Task: estimate the ML model of a learned potential result for melt-quenched amorphous silicon magnesium oxynitride (Mg/(Si+Mg) = 0.02, N/(N+O) = 0.4).
Answer: density 2.63 g/cm³

Q: What does ML-r2SCAN meta-GGA give for the (110) surface of Pt2CuIn (P4/mmm)?
A: The work function is 4.55 eV.

Q: What does ML-r2SCAN meta-GGA give for BaZnGaSb2Te7 (R3m)?
A: The resistivity at 300 K is 149 μΩ cm.

Task: estimate the ML-r2SCAN+rVV10 result for K2ZrBr4Cl2 (C2/m).
Answer: electron effective mass 1.99 m_e

Task: estimate the ML-r2SCAN meta-GGA result for the (101) surface of UAl2Si (P4/mmm).
Answer: work function 3.84 eV

Q: What does ML-r2SCAN meta-GGA give for TaAl3 on a ZnS(001) substrate?
A: The interface energy is 0.89 J/m².

Task: estimate the ML-r2SCAN and r2SCAN+rVV10 result for BeZnTeSe (Cc).
Answer: static dielectric constant 9.1

Q: What does ML-r2SCAN+rVV10 give for NH4In4I5 (Cmm2)?
A: The formation energy is -0.47 eV/atom.